All results below come from a machine-learned surrogate that estimates what the named method would give; none is a calculation or measurement. Some random noise has been added.

Property: relaxed work of separation (impurity left on the energetically preferred surface); system: the Pt(001)/wurtzite-type ZnO(101̄0) interface after the addition of an amount of C equivalent to 2/3 ML (remark: not checked against measurements); estimated r²SCAN value: about 0.93 J/m^2.
Here the relaxed interfacial work of separation for RuAl(110) in contact with orthorhombic perovskite-type LaScO₃(001) across an interface containing 12.9 atoms/nm² of S (remark: not checked against measurements) is given by estimated r²SCAN as about 0.27 J/m^2.
The estimated r2SCAN+rVV10 number for the interfacial work of separation (both surfaces relaxed, impurity retained by the one that binds it more strongly) of the Sr(001)/litharge-type SnO(001) boundary decorated with 2.6e14 atoms/cm² of S (remark: this method failed a lab check: a work of adhesion's change between two substrates) is about 0.34 J/m^2.
Next is the RuAl(110)/rock salt-type TiC(001) junction incorporating 13.4 S atoms per square nanometre (remark: this method has passed no lab check, and failed one on pairs that react), where estimated r2SCAN+rVV10 puts the relaxed separation work (lower of the values for leaving the impurity on the film or on the substrate) at 2.0 J/m^2.
For V(110) bonded to ZrO₂(110) (polar orthorhombic hafnia type) with Zr at a coverage of 2/3 ML in between (remark: not checked against measurements), estimated r²SCAN gives the work of separation after relaxation as about 2.1 J/m^2.
Method: estimated r2SCAN+rVV10; property: relaxed work of separation; structure: Fe(110) deposited over 4.4 F atoms per square nanometre on Pt-terminated delafossite-type PtCoO₂(0001) (remark: this method has passed no lab check, and failed one on pairs that react); value: about 3.4 J/m^2.
Going by estimated r²SCAN, the relaxed work of separation (impurity left on the energetically preferred surface) for an interface holding 3.9 atoms/nm² of Mn between TiN(001) and N-terminated ε-Fe2N-type Ta₂N(1̄21̄1) (remark: not checked against measurements) should be 2.11 J/m^2.
Property: impurity-modified work of separation; system: a film of Cd(0001) on B-terminated aluminium diboride-type AlB₂(0001) with an amount of B equivalent to 0.86 ML at the interface (remark: not checked against measurements); estimated r²SCAN value: 0.3 J/m^2.
